Calculated results with some random noise added

O on N's site next to O on N's site in Si2N2O (Cmc21) was studied in approximate HSE (remark: the host may rearrange around O_N–O_N(0)), where its binding energy of the complex (isolated defects minus complex) for neutral defects equals 2.28 eV.
Within approximate HSE, La on Zr's site next to P on Si's site in ZrSiO4 (I41/amd) is found to have a binding energy of the complex (isolated defects minus complex) for neutral defects of 6.02 eV.